Note: every value here is a machine-learned estimate of the named method's result; none was calculated or measured. Some random noise has been added.

Note on the Ca–Te complex (Ca_Si–Te_O) in alpha-quartz SiO2: E_bind (positive = bound) for neutral defects with surrogate HSE is 4.9 eV.
If you need the binding energy E$_{b}$ (energy released on pairing) for neutral pair from neutral constituents for the H$_{\mathrm{As}}$-Ni$_{\mathrm{Ga}}$ complex in zinc-blende GaAs, surrogate HSE gives 0.5 eV.
This section concerns V (bcc) on Si (110) with the bismuth-on-Si substitution at the interface (remark: an idealized interface), whose segregation energy per dopant atom in surrogate r²SCAN is about -0.8 eV.
For a F-for-O substitution neighboring an Ag interstitial (F_O–Ag_i) in rhombohedral LAO, surrogate HSE gives the Eb (energy released on pairing) for neutral pair from neutral constituents as about 0.40 eV.
The short answer is that the surrogate r²SCAN energy of segregation (dopant at the optimal interface site minus dopant in the semiconductor) for antimony substituting for Si at the buried interface of Cr3Ga-covered Si (001) (remark: an idealized interface) is -1.2 eV.
If you need the binding energy E<sub>b</sub> (positive = bound) for neutral defects for the silicon-gold pair (Si<sub>Zn</sub>–Au<sub>i</sub>) in ZnO, surrogate HSE gives 0.6 eV.
